formula, method, remark, Young's modulus [GPa]
B15Fe60Nb11Si14 metallic glass, ML-r²SCAN, a learned potential made the glass; the modulus is about 15% above a fully relaxed glass's, 170
amorphous Si75N20H5 at 2.420 g/cm³, ML-r²SCAN+rVV10, a learned potential made the glass, 130
a-Ge29Se7Si19Te45, ML-r²SCAN+rVV10, a learned potential made the glass, 26.0
a-Sn0.83Si0.11In0.06O1.97, ML-r²SCAN+rVV10, a learned potential made the glass, 118
Cr14Nb9Ni77 metallic glass, ML-r²SCAN, a learned potential made the glass; the modulus is about 15% above a fully relaxed glass's, 131
"a-SiSrOxNy (Si:Sr = 76:24, O:N = 28:72)", ML-r²SCAN+rVV10, a learned potential made the glass, 135
a-Nb0.92Hf0.08O2.46, ML-r²SCAN+rVV10, a learned potential made the glass, 68
a-Si0.88B0.07Sr0.05O1.915, ML-r²SCAN+rVV10, a learned potential made the glass, 62
a-Hf0.69Al0.23Mg0.08O1.805, ML-r²SCAN+rVV10, a learned potential made the glass, 152
a-As32Ga20Se23Te25, ML-r²SCAN+rVV10, a learned potential made the glass, 25.6
a-Al0.74Mg0.26O1.37, ML-r²SCAN+rVV10, a learned potential made the glass, 143
a-Ta0.86Hf0.14O2.43, ML-r²SCAN+rVV10, a learned potential made the glass, 97